# Output of a DFT surrogate for known or invented materials (not calculations)

ML-r2SCAN run on hexagonal K3Np3O12B2 [P-62m] finished: size of hydrostatic d = 1.2 pC/N